# ML estimates for real and hypothetical materials

KLaVO4 in Cc by ML-r²SCAN and HSE06 → optical dielectric constant 3.7
Mg2(ZrO3)F2 in R3m by ML-r²SCAN → optical dielectric constant 3.0
CsAlF4 in P-62m by ML-HSE → optical dielectric constant 2.0
Sb6As9N25 in C2/c by ML-r²SCAN → optical dielectric constant 6.0